Calculated results with some random noise added

monoclinic HfO2 in P21/c, 1NN complex of the N-on-O substitution with Sr substituting for Hf; approximate HSE06 (remark: the host may rearrange around N_O–Sr_Hf(+4); N_O–Sr_Hf(+4) may not be converged; the host may rearrange around Sr_Hf(0)); pair binding energy (N_O(+4) + Sr_Hf(0) → N_O–Sr_Hf(+4)): 2.05 eV